However they are worded, all statements below give machine-learned estimates of the named method's results, not calculations or measurements. Some random noise has been added.

This section concerns the nearest-neighbour configuration of Zn substituting for Si and the La_Si substitutional defect in SiGe (remark: all defects neutral), whose pairwise binding energy in estimated HSE06 is about 0.9 eV.
For an extra Ag atom between lattice sites at the boundary between Si(111) and a film of V4As3 (remark: an idealized interface), the estimated r2SCAN dopant segregation energy (best interface site relative to the semiconductor interior, negative if the interface is preferred) is -0.65 eV.
Estimated r2SCAN interfacial segregation energy for a single vanadium interstitial at the buried interface of BeAu-covered Si(001) (remark: an idealized interface): -1.6 eV.
What does estimated r2SCAN give for the energy of segregation (dopant at the optimal interface site minus dopant in the semiconductor) of one Al atom in place of a host Ge atom at the junction of Lu3Si5 (AlB2 type with ordered vacancies) and Ge(111) (remark: an idealized interface)? -0.85 eV.
For Pt(001) on zircon-type ZrSiO4(100) with 1.2e15 Al atoms per square centimetre where the two meet (remark: this method failed a lab check: a work of adhesion's change between two substrates), we find the estimated r2SCAN+rVV10 relaxed work of adhesion to be about 2.1 J/m2.
Evaluating the interfacial work of separation for ζ-Fe2N-type W2C(101) coated with Tl(0001), with B at 0.62 monolayer coverage at the boundary (remark: not checked against measurements) with estimated r2SCAN gives 0.9 J/m2.
In this work, the relaxed separation energy per unit area for an interface holding Al at a dose of 9.0e14 cm^-2 between Sn(100) and Co-ended FeSi-type CoSi(111) (remark: not checked against measurements) at the estimated r2SCAN level is 1.1 J/m².
